Surrogate-model predictions

crystal	method	remark	ideal work of separation [J/m²]
rhombohedral RbTmO₂(10-14)/M-LiTa₃O₈(110)	ML-r2SCAN+rVV10	-	0.68
I4/mmm HfH2(101) on I4/mmm NbPd3(001)	ML-r2SCAN+rVV10	-	3.31
orthorhombic Ti₆Ge₅(011)/fcc Cu(111)	ML-r2SCAN+rVV10	-	2.94
Pmmn Ag3Sn(001) on P213 CoSi(100)	ML-r2SCAN+rVV10	-	2.02
orthorhombic V₃B₄(001)/hexagonal KSnAs(10-10)	ML-r2SCAN+rVV10	this method failed a lab check: work of separation	2.05
hexagonal WN(10-10)/matlockite-type NdOCl(001)	ML-r2SCAN+rVV10	this method failed a lab check: work of separation	0.41
delafossite PtCoO₂(01-12)/trigonal HfS₂(0001)	ML-r2SCAN+rVV10	this method failed a lab check: work of separation	0.71
cubic TaN(100)/L12 ScRh₃(100)	ML-r2SCAN+rVV10	-	4.19
TiN(001) coating on FeSi-structured RhSi(001)	ML-r2SCAN+rVV10	this method has passed no lab check, and failed one on pairs that react	1.78
Pm-3m MgPd(110) on I4/mmm TaNi2(001)	ML-r2SCAN+rVV10	-	3.25
P63/mcm Sc5Ge3(0001) on Im-3m Mo(111)	ML-r2SCAN+rVV10	-	4.07
cubic ZnGa₂O₄(100)/orthorhombic Rh₂S₃(100)	ML-r2SCAN+rVV10	-	1.39
Fm-3m Al(100) on Fm-3m AcH2(111)	ML-r2SCAN+rVV10	-	1.37
orthorhombic PdSi(011)/L12 PaIr₃(110)	ML-r2SCAN+rVV10	-	3.97
orthorhombic PtGe(001)/oP₁₀-CrB₄(101)	ML-r2SCAN+rVV10	-	2.41
face-centered cubic Au(100)/tetragonal TaRu(110)	ML-r2SCAN+rVV10	-	3.83
hexagonal Sc₅Ge₃(10-10)/rhombohedral BaTiO₃(11-20)	ML-r2SCAN+rVV10	this method failed a lab check: work of separation	2.35
tetragonal Mn₂Au(001)/B1 CdO(100)	ML-r2SCAN+rVV10	this method failed a lab check: work of separation	2.7
P-3m1 PtSe2(0001) on Fm-3m YH2(111)	ML-r2SCAN+rVV10	-	1.7
Cmc21 Ag5SbS4(010) on R-3m RbLaS2(0001)	ML-r2SCAN+rVV10	-	0.24
rhombohedral RbSmO₂(0001)/tetragonal RbN₃(100)	ML-r2SCAN+rVV10	-	0.35
orthorhombic CoGe₂(201)/rhombohedral Bi₄Se₃(0001)	ML-r2SCAN+rVV10	-	0.79
tetragonal ZrSiSe(001)/cubic LuMg(110)	ML-r2SCAN+rVV10	-	1.64
cubic GeTe(110)/ReO3-type ScF₃(100)	ML-r2SCAN+rVV10	-	0.34